two-layer VC₄O₄F(Br₂O)₂; ML-r2SCAN+rVV10 (remark: this method failed a lab check); work of separation 0.19 J m-2
bilayer TaSe2I2; ML-r2SCAN+rVV10 (remark: this method failed a lab check); work of separation 0.23 J m-2
bilayer Cu3Se2O6Br2; ML-r2SCAN+rVV10 (remark: this method failed a lab check); work of separation 0.26 J m-2
two-layer InGeSe₃; ML-r2SCAN+rVV10 (remark: this method failed a lab check); work of separation 0.26 J m-2
bilayer AgSn2H3O3; ML-r2SCAN+rVV10 (remark: this method failed a lab check); work of separation 0.46 J m-2
bilayer BaSe; ML-r2SCAN+rVV10 (remark: this method failed a lab check); work of separation 0.29 J m-2
two-layer NbFe₂Se₃; ML-r2SCAN+rVV10 (remark: this method failed a lab check); work of separation 0.33 J m-2
two-layer LuI₃; ML-r2SCAN+rVV10 (remark: this method failed a lab check); work of separation 0.18 J m-2